A fitted model's guesses for possibly hypothetical materials

Formula	Functional	Remark	Valence-band offset (film minus the substrate) [eV]
Fm3̄m SnTe(100) deposited on I4̄2d ZnGeAs₂(100)	ML-r²SCAN+rVV10 with HSE06 band edges	-	0.49
Fm3̄m K₂O(111) deposited on Fd3̄m Si(100), coincidence cell 2	ML-r²SCAN+rVV10 with HSE06 band edges	-	-0.34
I4mm BaSrTi2O6(110) [perovskite (100)] on R-3m Ba2NF(10-14)	ML-r²SCAN+rVV10 with HSE06 band edges	-	-1.68
Fm3̄m Li₂S(111) deposited on P6₃/mmc BaAgP(0001)	ML-r²SCAN+rVV10 with HSE06 band edges	-	-3.28
P4mm BaTiO3(100) on P3121 Te(10-10)	ML-r²SCAN+rVV10 with HSE06 band edges	-	-2.37
Cmcm Sr₃Sn₂O₇(100) deposited on P6₃/mmc Sc₂O₂S(0001)	ML-r²SCAN+rVV10 with HSE06 band edges	-	-1.52
I4/mmm Bi₂O₂Se(103) deposited on Ia3̄ La₂O₃(110)	ML-r²SCAN+rVV10 with HSE06 band edges	-	1.38
Ia3̄ Sc₂O₃(100) deposited on I4₁/amd NbBO₄(110)	ML-r²SCAN+rVV10 with HSE06 band edges	-	0.54
I4₁/a AgTcO₄(001) deposited on R3̄m KSmS₂(101̄4)	ML-r²SCAN+rVV10 with HSE06 band edges	4f levels left out	-1.58
F4̄3m InAs(110) deposited on P4₂/nmc Zn₃P₂(100), coincidence cell 2	ML-r²SCAN+rVV10 with HSE06 band edges	-	-0.21
P63mc BeO(10-10) on R-3c LaAlO3(01-12)	ML-r²SCAN+rVV10 with HSE06 band edges	-	-1.54
R-3m CdCl2(0001) on Pnma SnSe(100)	ML-r²SCAN+rVV10 with HSE06 band edges	-	-4.16